Estimates, from a fitted model

# ML-estimated volume per atom [Å³]; ML-estimated enthalpy of formation [eV/atom]
Ni2SrN12: 14.04, 0.28
C2/m ZnBi4Pb2S9: 24.7, -0.44
ErSB: 15.62, -1.51
ScPd1.9Gd0.1Ga: 16.33, -0.90
Fddd CuH6O3N2Cl2: 11.18, -0.67
CsPrO2: 20.4, -2.83
Ho31Au20: 24.6, -0.76
GeMoO3: 12.47, -1.82
Au2AlF5: 13.65, -2.13
K3Er3Sn2Pb2S12: 25.9, -1.37
YbP2Pt4: 16.03, -0.88
Si2Sb3P3Pb3S16: 23.7, -0.48
Er2Ni2O5: 11.29, -2.71
Ca3Ge3Li2O10: 12.78, -2.59
KO7P2Tl: 14.40, -2.13
Ag6TeO6: 14.32, -0.49
KCe2(CO3)3F: 12.52, -2.63
Nb2SB0.95Ir0.05: 14.09, -0.93
Cu3Ta5: 15.74, 0.00
Rb3WCl6: 30.6, -1.77
NaH8Cd3Cl7O4: 15.85, -1.25
CTeN: 22.1, 0.59
K0.9Na0.1NbO3: 13.11, -2.77
V3CrO9: 13.87, -2.34
Sb2MgSn: 33.6, -0.21
P21/m Na2P3H27C8: 10.04, -0.13
ORu2: 11.89, -0.31
BZn2S4: 19.31, -0.78
Sr2OF2: 16.81, -3.76
InPr2Si2: 23.8, -0.76
NaFe3H6Se2O14: 10.25, -1.26
AsI7: 42.0, -0.05